Estimated by a model fitted to DFT

formula, method, remark, result
Co₂Si (001) (Pnma)/LiGa (110) (Fd3̄m) stack, ML-r2SCAN+rVV10, -, separation work 2.65 J m-2
Cu (111) (Fm3̄m)/GaF₃ (0001) (R3̄c) stack, ML-r2SCAN+rVV10, this method failed a lab check: work of separation, separation work 1.41 J m-2
Co₂MnSi (110) (Fm3̄m)/GdScO₃ (100) (Pnma) stack, ML-r2SCAN+rVV10, this method failed a lab check: work of separation, separation work 1.63 J m-2
film of Ag (001) on PdSi (011), ML-r2SCAN+rVV10, "this method has passed no lab check, and failed one on pairs that react", ideal work of separation (W_sep) 2.19 J m-2
P4/mbm Mo3B2(100) on Fm-3m Pb(111), ML-r2SCAN+rVV10, -, separation work 2.39 J m-2
RhTe (101̄0) (P6₃/mmc)/Pd₂B (110) (Pnnm) stack, ML-r2SCAN+rVV10, -, separation work 1.47 J m-2
film of Cu₃Au (111) on CaTiO₃ (001), ML-r2SCAN+rVV10, this method failed a lab check: a work of adhesion's change between two substrates, ideal work of separation (W_sep) 0.88 J m-2
GeO₂ (100) (P4₂/mnm)/Ba₂SnO₄ (001) (I4/mmm) stack, ML-r2SCAN+rVV10, -, separation work 0.44 J m-2
Pm-3n Mo3Ge(111) on R-3 CrI3(0001), ML-r2SCAN+rVV10, this method failed a lab check: work of separation, separation work 1.57 J m-2
Im-3m Ta(110) on Pbca ZnSb(001), ML-r2SCAN+rVV10, this method failed a lab check: work of separation, separation work 2.39 J m-2
Y₂C (0001) (R3̄m)/MgSiN₂ (100) (Pna2₁) stack, ML-r2SCAN+rVV10, this method failed a lab check: work of separation, separation work 2.38 J m-2
YbHg (111) (Pm3̄m)/PdCoO₂ (0001) (R3̄m) stack, ML-r2SCAN+rVV10, -, separation work 4.01 J m-2